Surrogate-model predictions

## I41/amd Mo2N(001) on P213 FeSi(110)
ML-r2SCAN+rVV10 results
remark: this method failed a lab check: work of separation
work of separation (WoS): 3.66 J m-2

## SrN2O6 (100) (Pa-3)/BaWO4 (001) (I41/a) interface
ML-r2SCAN+rVV10 results
work of separation (WoS): 0.69 J m-2

## Im-3m Nb(110) on P63/mmc Ru(10-11)
ML-r2SCAN+rVV10 results
work of separation (WoS): 5.73 J m-2

## Ni2Ge (001) (Pnma)/BeF2 (10-10) (P3121) interface
ML-r2SCAN+rVV10 results
remark: this method failed a lab check: work of separation
work of separation (WoS): 0.62 J m-2

## I4/mmm Pr2O2Te(101) on Pnma GeS(100)
ML-r2SCAN+rVV10 results
work of separation (WoS): 0.46 J m-2

## Fd-3m Bi2Ru2O7(111) on P-3m1 MgCl2(0001)
ML-r2SCAN+rVV10 results
remark: this method failed a lab check: work of separation
work of separation (WoS): 0.38 J m-2

## Ta5B6 (010) (Cmmm)/Sc3InN (100) (Pm-3m) interface
ML-r2SCAN+rVV10 results
work of separation (WoS): 4.24 J m-2

## Cu (110) (Fm-3m)/TaSb2 (20-1) (C2/m) interface
ML-r2SCAN+rVV10 results
work of separation (WoS): 2.2 J m-2